Cr(110) on CdF2(111) (fluorite structure); ML-r2SCAN+rVV10 with HSE06 band edges; E_c − E_F at the interface 0.17 eV
Ta(110) on SnO2-ended BaSnO3(001) (cubic perovskite structure); ML-r2SCAN+rVV10 with HSE06 band edges; E_c − E_F at the interface -0.65 eV
film of V (110) on Y₂Si₂O₇ (110); ML-r2SCAN+rVV10 with HSE06 band edges; E_c − E_F at the interface 1.69 eV
film of Pb (111) on β-silicon nitride-structured Si₃N₄ (10−10); ML-r2SCAN+rVV10 with HSE06 band edges; E_c − E_F at the interface 3.60 eV
film of Na (110) on polar orthorhombic hafnia-structured ZrO₂ (110); ML-r2SCAN+rVV10 with HSE06 band edges; E_c − E_F at the interface 1.05 eV
film of Tl (0001) on LaInO₃ (100); ML-r2SCAN+rVV10 with HSE06 band edges; E_c − E_F at the interface 1.33 eV
Nb(110) on LiF(001) (rock salt structure); ML-r2SCAN+rVV10 with HSE06 band edges; E_c − E_F at the interface 5.07 eV
film of RuAl (110) on PbWO₄ (101); ML-r2SCAN+rVV10 with HSE06 band edges; E_c − E_F at the interface 1.83 eV
film of Au (111) on KBr (001); ML-r2SCAN+rVV10 with HSE06 band edges; E_c − E_F at the interface 3.19 eV
film of Pd (111) on ZnTiO₃ (0001); ML-r2SCAN+rVV10 with HSE06 band edges; E_c − E_F at the interface 2.63 eV
Al3Sc(111) on LaInO3(001) (orthorhombic perovskite structure); ML-r2SCAN+rVV10 with HSE06 band edges; E_c − E_F at the interface 0.94 eV
Cu3Au(111) on MgAl2O4(001) (spinel structure); ML-r2SCAN+rVV10 with HSE06 band edges; E_c − E_F at the interface 3.50 eV
film of Fe (110) on MgO (110); ML-r2SCAN+rVV10 with HSE06 band edges; E_c − E_F at the interface 2.78 eV
film of RuAl (110) on K-terminated KMgF₃ (001); ML-r2SCAN+rVV10 with HSE06 band edges; E_c − E_F at the interface 4.90 eV
film of Mo (110) on Mg-terminated KMgF₃ (001); ML-r2SCAN+rVV10 with HSE06 band edges; E_c − E_F at the interface 4.05 eV
film of Zr (0001) on SrO (001); ML-r2SCAN+rVV10 with HSE06 band edges; E_c − E_F at the interface 0.69 eV
film of Re (0001) on NaCl (110); ML-r2SCAN+rVV10 with HSE06 band edges; E_c − E_F at the interface 2.49 eV
film of Rh (001) on LiNbO₃ (11−20); ML-r2SCAN+rVV10 with HSE06 band edges; E_c − E_F at the interface 1.40 eV
film of Fe (110) on MgAl₂O₄ (001); ML-r2SCAN+rVV10 with HSE06 band edges; E_c − E_F at the interface 3.01 eV
film of Na (110) on baddeleyite-structured ZrO₂ (111); ML-r2SCAN+rVV10 with HSE06 band edges; E_c − E_F at the interface 0.44 eV
film of Pd (001) on polar orthorhombic hafnia-structured HfO₂ (210); ML-r2SCAN+rVV10 with HSE06 band edges; E_c − E_F at the interface 3.30 eV
Fe(110) on LaGaO3(010) (orthorhombic perovskite structure); ML-r2SCAN+rVV10 with HSE06 band edges; E_c − E_F at the interface 2.42 eV
film of Mo (110) on CaWO₄ (001); ML-r2SCAN+rVV10 with HSE06 band edges; E_c − E_F at the interface 1.26 eV
film of Cd (0001) on α-silicon nitride-structured Si₃N₄ (0001); ML-r2SCAN+rVV10 with HSE06 band edges; E_c − E_F at the interface 3.86 eV